| Compound | Symmetry | Case | Theory | Ionisation energy [eV] |
|---|---|---|---|---|
| AsCsO2 | #194 | (10-11)-oriented surface | ML-r2SCAN | 4.23 |
| BeO4Sr3 | #121 | (103)-oriented surface | ML-r2SCAN | 3.27 |
| LuAc2O4At | P4/mmm | (001) surface | ML-r2SCAN | 6.36 |
| K3TlSb2 | C2/m | (101) surface | ML-r2SCAN | 2.93 |
| O5TaV | #2 | (010)-oriented surface | ML-r2SCAN | 8.27 |
| IO3Rb | #160 | (10-11)-oriented surface | ML-r2SCAN | 5.62 |
| CrAsO4 | Cmcm | (112) surface | ML-r2SCAN+U+rVV10 | 7.13 |
| ZnH2 | Pa-3 | (111) surface | ML-r2SCAN | 5.73 |